Rough figures, taken from calculations and perturbed at random.

Applied to the P–Si complex (P_In–Si_In) in InP (indium monophosphide), approximate HSE06 gives the binding energy Eb for neutral pair from neutral constituents (energy cost of separating the pair) as about 0.4 eV.
The approximate HSE06 with spin–orbit coupling data give the band offset CBM(second layer) − CBM(first layer) for the junction between GaAs and AlAs, coherently strained to (001)-oriented GaAs as 0.3 eV.
Entry for the Be–C complex (Be_Ga–C_As) in CuAu-I ordered In0.5Ga0.5As (long-range-ordered alloy): approximate r2SCAN relative energy of the most stable configuration found at 5.01 Å separation (q = -2, closest pair set to zero) = about -0.1 eV.
Approximate r2SCAN (VASP, relaxed, k points: 3) predicts the ΔΦBn for Se for Si in the film (site 6, with 7 Ti and 2 Si as neighbours) at a contact of amorphous Ti0.50Si0.50 on Si, wide sample 3 to be 0.00 eV.
The approximate r2SCAN upper-bound estimate of the three-dimensional migration energy barrier for Cr_i migration in ordered In0.5Ga0.5As (P-4m2, tetragonal, ordered zinc-blende, +1 charge state, unpaired electrons: 5) is about 0.71 eV.
Within approximate HSE06, the (0/2-) defect level below the bottom of the conduction band for the N–vacancy complex (N_O–V_Al) in θ-aluminum(III) oxide (C2/m, monoclinic) (remark: N_O–v_Al can rearrange into a lower defect) comes to about 3.99 eV.
If you need the minimum segregation energy for B in Au at 500 K, approximate r2SCAN gives -0.5 eV.
Approximate HSE06 with spin–orbit coupling band offset CBM(second layer) − CBM(first layer) for Al0.0625Ga0.9375Sb/Al0.6875Ga0.3125As0.1875Sb0.8125 on GaSb(001): 0.28 eV.
We report the approximate HSE06 migration energy (Em) parallel to [0 0 1] for diffusion of the Y_Zr-V_Zr complex in ZrO2 (zirconium(IV) oxide) (P2_1/c, monoclinic, monoclinic, -5 charge state) (remark: The guest and the vacancy have formal charges of one sign, so they may repel, and be kept together only by the definition) as 2.17 eV.
Evaluating the binding energy Eb for N_S[-] + Ti_Mo[-] → (N_S–Ti_Mo)[2-] (energy cost of separating the pair) for the N–Ti complex (N_S–Ti_Mo) in 2H-moly disulfide with approximate r2SCAN gives -0.3 eV.
The approximate r2SCAN with HSE06 band edges Ec − EF at the interface for the AlN(000-1)/Ir2Si interface (remark: this method failed its lab check) is about 1.82 eV.
For the Y–N complex (Y_Al–N_i) in AlN (aluminium nitride), the (3+/2+) defect level above the top of the valence band expected from approximate HSE06 is about 0.25 eV.
According to approximate r2SCAN, the band offset CBM(Al0.25Ga0.75As) − CBM(GaAs) for the Al0.25Ga0.75As/GaAs(001) interface equals about 0.23 eV.
For GaAs/In0.0625Ga0.9375As0.8125P0.1875 on GaAs(001), the band offset VBM(first layer) − VBM(second layer) at the approximate HSE06 with spin–orbit coupling level of theory is -0.06 eV.
With the approximate HSE06 with spin–orbit coupling functional, the band offset CBM(second layer) − CBM(first layer) for the junction between Ga0.625Al0.375P and AlP0.875As0.125, coherently strained to (001)-oriented GaAs0.375P0.625 works out to -0.4 eV.
